| crystal | symmetry | functional | remark | predicted energy band gap [eV] |
|---|---|---|---|---|
| tetragonal K3LaMg4Sn12Ge4Sb8 | P4mm | ML-DFT-HSE06 | - | 0.2 |
| orthorhombic potassium barium orthophosphate | Pnma | ML-DFT-HSE06 | - | 7.0 |
| FeIn2SiSe6 | P1 | ML-G0W0 with spin-orbit coupling | - | 1.7 |
| Ni2RhSe6 | C2/m | ML-DFT-HSE06 | - | 0.0 |
| Cs2SrRe2N6 | C2/m | ML-DFT-HSE06 | - | 2.9 |
| La2Co(CN)2 | Ibam | ML-DFT-HSE06 | - | 0.0 |
| orthorhombic calcium pyroniobate | Imm2 | ML-DFT-HSE06 | - | 4.0 |
| monoclinic Li2Sr2Mg2SiTe3 | Pm | ML-DD-r2SCANH with spin-orbit coupling | - | 1.7 |
| triclinic K4BiPOs3Pb3O16 | P-1 | ML-DFT-HSE06 | - | 1.9 |
| monoclinic U(C2S4)2·2H2O | C2/c | ML-DFT-HSE06 | - | 2.7 |
| trigonal NaRbUBr6 | P-31c | ML-DFT-HSE06 | - | 3.1 |
| Mn2VSbPIrO12 | Pbcn | ML-DFT-HSE06 | - | 1.3 |
| tetragonal Rb2CaMgBi2 | P-4m2 | ML-DFT-HSE06 | - | 1.1 |
| SrAl2Sn2 | P-3m1 | ML-DFT-HSE06 | - | 0.0 |
| tetragonal CrTeSbO6 | P4_2nm | ML-DFT-HSE06 | - | 2.1 |
| orthorhombic CdICl | Pnma | ML-DFT-HSE06 | - | 3.4 |
| Ag8Cu6GeSe12F6 | R-3m | ML-DFT-HSE06 | - | 0.0 |
| orthorhombic Ba16MgPt7O24 | Amm2 | ML-DFT-HSE06 | - | 1.5 |
| CsMgAsO4·6H2O | Pmn21 | ML-DFT-HSE06 | - | 6.4 |
| Cr2MnGa | Imm2 | ML-DFT-HSE06 | - | 0.0 |
| Sm2Mn2O7 | Fd-3m | ML-DFT-HSE06 | 4f levels left out | 2.5 |
| orthorhombic La4LuSbV6O24 | F222 | ML-DFT-HSE06 | - | 3.7 |
| orthorhombic MnMg2Se3 | Pnma | ML-DFT-HSE06 | - | 3.2 |
| orthorhombic Mo4O10(PO4) | P2_12_12_1 | ML-DFT-HSE06 | - | 0.1 |